Machine-learning estimates, not calculations

Formula, Symmetry, Case, Theory, Remark, Result
2H-molybdenum disulfide, -, Se replacing S paired with Ge replacing Mo (SeS–GeMo), ML-predicted HSE, -, "binding energy Eb (Ge_Mo[0] + Se_S[0] → (Ge_Mo–Se_S)[0], energy cost of separating the pair) -0.05 eV"
alpha-alumina, -, La replacing Al paired with I replacing O (LaAl–IO), ML-HSE, -, "binding energy Eb (I_O[-1] + La_Al[0] → (I_O–La_Al)[-1], energy cost of separating the pair) 1.04 eV"
hafnium oxide, "Pca2_1, orthorhombic", interstitial Na atom paired with Al replacing Hf (Na_i–Al_Hf), estimated HSE, -, "binding energy Eb (Al_Hf[0] + Na_i[+1] → (Al_Hf–Na_i)[+1], energy cost of separating the pair) 0.57 eV"
HfSiO4, I41/amd, Cl on O's site next to N on O's site, ML-estimated HSE, shallow levels aren't counted, (0/+1) charge transition level above the VBM 2.26 eV
CdTe, F-43m, "Au migration by the interstitial mechanism, zinc-blende, charge +3", ML-estimated r²SCAN, -, migration barrier 0.89 eV
zinc telluride, "F-43m, cubic", "Ga diffusing interstitially, zinc-blende, +1 charge state", ML-estimated HSE, -, migration barrier 0.98 eV
titanium nitride, "Fm-3m, cubic", "vacancy-assisted diffusion of substitutional Se on N sites, rock-salt", ML-predicted r²SCAN, -, migration barrier 3.68 eV
bromellite (beryllium oxide), -, interstitial Cu atom paired with a vacancy on the Be sublattice (Cu_i–V_Be), ML-HSE, -, "binding energy Eb (V_Be[-2] + Cu_i[+2] → (V_Be–Cu_i)[0], energy cost of separating the pair) 4.62 eV"
zinc-blende Si0.5Ge0.5, "F-43m, cubic", "Ge self-interstitial paired with H replacing Si (Ge_i–H_Si), ordered alloy structure", surrogate HSE, -, "binding energy Eb (H_Si[-1] + Ge_i[+2] → (H_Si–Ge_i)[+1], energy cost of separating the pair) 2.93 eV"
disilicon dinitride oxide, "Cmc2_1, orthorhombic", I replacing O paired with B replacing Si (IO–BSi), surrogate HSE, shallow levels aren't counted, (0/+1) charge transition level below the CBM 5.2 eV
h-BN, P63/mmc, Li on B's site next to Si on B's site, ML-estimated HSE, shallow levels aren't counted, (-3/-2) charge transition level below the CBM 0.38 eV
diamond cubic silicon, "Fd-3m, cubic", B at a substitutional site paired with Ag at a substitutional site (BSi–AgSi), ML-estimated HSE, -, "binding energy Eb (Ag_Si[+1] + B_Si[-1] + h⁺ → (Ag_Si–B_Si)[+1], energy cost of separating the pair) 0.73 eV"
zircon-type ZrSiO4, -, vacancy on the O sublattice paired with Ni replacing Zr (VO–NiZr), estimated HSE, -, "binding energy Eb (Ni_Zr[-1] + V_O[+2] → (Ni_Zr–V_O)[+1], energy cost of separating the pair) 1.63 eV"
2H-aluminum nitride, -, W replacing Al paired with C replacing N (WAl–CN), ML-HSE, -, "binding energy Eb (C_N[0] + W_Al[+2] → (C_N–W_Al)[+2], energy cost of separating the pair) 2.68 eV"
rhombohedral perovskite lanthanum aluminate, -, Ba replacing Al paired with As replacing Al (BaAl–AsAl), ML-estimated HSE, shallow levels aren't counted, (+2/+3) charge transition level above the VBM 0.73 eV
gallium phosphide, "F-43m, cubic", "Pd diffusing interstitially, zinc-blende, +1 charge state", ML-estimated r²SCAN, -, migration barrier 0.38 eV